# Machine-learning estimates

With ML-r2SCAN meta-GGA, we obtain for the (100) surface of Cs4Cu4SeS3 (Pnma) an IP of 3.07 eV. With ML-r2SCAN+rVV10, we obtain for a Sr2BeSb2(2 1 1) slab (I-42d, no. 122) an IP of 3.55 eV.